# Values estimated by a neural network for real and hypothetical materials

We ran ML-TASK on hexagonal YHS in P-6m2 and found that its predicted energy band gap is 2.80 eV.

We ran ML-r²SCAN with HSE06 band edges on a S-on-Cl substitution (S_Cl) in monoclinic Bi₂NbO₄Cl₃ in P2₁/m (in the growth that favours it most) (remark: further charges may be stable) and found that its midgap formation energy is 1.25 eV.

We ran ML-r²SCAN with HSE06 band edges on the PdSb/CdZnTe₂(001) interface (remark: this method failed a lab check) and found that its electron Schottky barrier is 0.80 eV.

When the AuCu/a-HfO₂ interface is calculated with ML-r²SCAN (remark: a learned potential made the glass), the work per unit area to separate the interface without relaxation is 0.93 J m-2.

We ran ML-r²SCAN+U on a rhombohedral BaSi₂Bi₂O₈(01-15) slab in R-3 (from the bulk band edges) and found that its valence band maximum below the vacuum level is 6.59 eV.

When the (001) surface of Pd(NO3)2 in I41/a is calculated with ML-r²SCAN+U+rVV10, the valence band maximum below the vacuum level is 6.95 eV.

We ran ML-HSE on SrAs2Ir2O7 in P63/m and found that its predicted energy band gap is 2.95 eV.

When the Sb_Sr + Sr_Sb antisite pair in orthorhombic Sr₃Sb₂O in Cmcm (charge: 0) is calculated with ML-r²SCAN+rVV10, the formation energy of a close antisite pair is 4.93 eV.

When cubic Ta₃GaBi in Pm-3m is calculated with ML-r²SCAN, the plasma frequency is 4.40 eV.

When orthorhombic Y₆Ho₂InSnAu₅ in Cmmm is calculated with ML-r²SCAN, the bulk modulus K is 79 GPa.

We ran ML-r²SCAN+rVV10 on Rb8In4S9 in Pnnm and found that its isotope-pure κph at room temperature, averaged over directions (BTE, r2SCAN) is 0.52 W/m·K.

When an orthorhombic CaPdSc(102) slab in Pnma is calculated with ML-r²SCAN, the surface energy per unit area is 0.92 J m-2.

We ran ML-r²SCAN on an orthorhombic Sc₃W(114) slab in Cmme and found that its WF is 3.32 eV.

When the CoRe/a-Al₂O₃ interface, interfacial oxygen 7 nm⁻² is calculated with ML-r²SCAN (remark: a learned potential made the glass; this method failed a lab check), the effective work function is 5.58 eV.

We ran ML-r²SCAN+rVV10 on HfGeO₄(112) with a CuAu(101) overlayer (remark: this method failed a lab check) and found that its interfacial work of separation is 1.31 J m-2.

When SrSb2Te4 in C2/m is calculated with ML-r²SCAN+rVV10, the hole effective mass mh* is 0.59 m₀.

When an orthorhombic ordered BiTe₀.₅S₂.₅(010) slab in Cmcm (from the bulk band edges) is calculated with ML-HSE, the valence band maximum below the vacuum level is 6.05 eV.

When a tetragonal ordered Mg₀.₂₅Zn₀.₇₅Zr(102) slab in P4/mmm is calculated with ML-r²SCAN, the WF is 3.88 eV.

When a-Ta–Te–Y–Hf–O (11.2 at.% Ta, 9.5 at.% Te, 8.2 at.% Y, 3.9 at.% Hf and 67.2 at.% O) is calculated with ML-r²SCAN+rVV10 (remark: a learned potential made the glass), the per-atom formation energy is -2.78 eV/atom.

We ran ML-r²SCAN+rVV10 with HSE06 band edges on P-3m1 CaMg2Bi2(0001) on I41/amd In2S3(001) and found that its band offset VBM(CaMg₂Bi₂) − VBM(In₂S₃) is 2.37 eV.

We ran ML-r²SCAN with HSE06 band edges on the YB₂/F-terminated diamond(001) interface (remark: this method failed a lab check) and found that its electron Schottky barrier is 0.78 eV.

When Sr3In2Si4 in C2/m is calculated with ML-r²SCAN, the heat of formation is -0.43 eV/atom.

When a tetragonal Bi₅Te₃RuO₉(103) slab in P4/mmm is calculated with ML-r²SCAN+rVV10, the surface energy per unit area is 0.57 J m-2.

We ran ML-RPBE on an orthorhombic Hf₅Sn₂(001) slab in Cmcm and found that its OOH adsorption energy using the revised PBE functional of Hammer, Hansen and Nørskov is 1.79 eV.

We ran ML-r²SCAN+rVV10 on hexagonal ordered K₀.₆Rb₀.₄V₃Sb₅ in P-6m2 and found that its heat of formation is -0.30 eV/atom.

When CsCuF3 in P4/mbm is calculated with ML-r²SCAN, the heat of formation is -2.36 eV/atom.

When orthorhombic MgIn₈Co₁₂ in Cmm2 is calculated with ML-r²SCAN, the bulk modulus K is 116 GPa.

When hexagonal LiN₂ in P6₃/mmc is calculated with ML-r²SCAN, the bulk modulus K is 63 GPa.

We ran ML-r²SCAN+rVV10 on RbSr2Mg2Ta3S2O14 in P2/m and found that its heat of formation is -2.82 eV/atom.

When In₀.₃₇₅Al₀.₆₂₅As₀.₁₈₇₅P₀.₈₁₂₅/Al₀.₁₈₇₅Ga₀.₈₁₂₅As on InP(001) is calculated with ML-HSE06 with spin–orbit coupling (remark: this method failed a lab check), the band offset VBM(In₀.₃₇₅Al₀.₆₂₅As₀.₁₈₇₅P₀.₈₁₂₅) − VBM(Al₀.₁₈₇₅Ga₀.₈₁₂₅As) is -0.55 eV.

When a-Si–Y–O–N (29 at.% Si, 9.7 at.% Y, 38.6 at.% O and 22.7 at.% N) is calculated with ML-r²SCAN (remark: a learned potential made the glass), the ΔE_form is -2.38 eV/atom.

We ran ML-HSE06 with spin–orbit coupling on Si/Si₀.₃₄₃₇₅Ge₀.₅₆₂₅Sn₀.₀₉₃₇₅ on Si₀.₅₆₂₅Ge₀.₄₃₇₅(001) (remark: this method failed a lab check) and found that its band offset CBM(Si₀.₃₄₃₇₅Ge₀.₅₆₂₅Sn₀.₀₉₃₇₅) − CBM(Si) is 0.46 eV.